Estimated by a model fitted to DFT

I41/amd Sn(101) on Pm-3m TiTc(110) by estimated r2SCAN+rVV10 → interfacial work of separation 2.96 J/m2
cubic Au (111) deposited on cubic HfIr3 (110) by estimated r2SCAN+rVV10 → interfacial work of separation 3.39 J/m2
hexagonal Cr2AlC (10-10) deposited on cubic ThRh3 (100) by estimated r2SCAN+rVV10 → interfacial work of separation 3.21 J/m2
cubic ScPd3 (110) deposited on tetragonal WSi2 (110) by estimated r2SCAN+rVV10 → interfacial work of separation 3.89 J/m2
orthorhombic BeSiN2 (100) deposited on rhombohedral Ba3P2O8 (0001) by estimated r2SCAN+rVV10 → interfacial work of separation 1.54 J/m2
tetragonal K2UO4 (001) deposited on cubic RbCl (100) by estimated r2SCAN+rVV10 → interfacial work of separation 0.23 J/m2
I4/mmm ZrAl3(001) on I-42m Ag2ZnSnS4(110) by estimated r2SCAN+rVV10 (remark: this method failed a lab check: work of separation) → interfacial work of separation 1.41 J/m2
Pm-3m PdCu3(111) on Pmmn TaNi3(010) by estimated r2SCAN+rVV10 → interfacial work of separation 3.94 J/m2
Pnna SnWO4(010) on C2/c Ta2O5(100) by estimated r2SCAN+rVV10 → interfacial work of separation 0.55 J/m2
tetragonal ScVO4 (101) deposited on orthorhombic La3TaO7 (001) by estimated r2SCAN+rVV10 → interfacial work of separation 1.71 J/m2
tetragonal Cu2ZnGeS4 (110) deposited on cubic CdS (110) by estimated r2SCAN+rVV10 → interfacial work of separation 0.7 J/m2
cubic Ir2P (110) deposited on rhombohedral Bi3Se4 (0001) by estimated r2SCAN+rVV10 → interfacial work of separation 1.54 J/m2